TaRbBr₂ClOF in No. 115 was studied in ML-r²SCAN+rVV10, where its volume equals 25.9 Å³/atom.

WRuRhGa in I4mm was studied in ML-DFT (r2SCAN), where its daylight through a 10 nm film equals 13.4 %.

glassy In₂O₃–PbO (73.9 mol% In₂O₃, 26.1 mol% PbO) was studied in ML-r²SCAN+rVV10 (remark: a learned potential made the glass), where its mean bond length equals 2.195 Å.

TaK₃Se₃S in No. 160 was studied in ML-r²SCAN+rVV10, where its hole mass (in the ab plane) equals 1.41 m_e.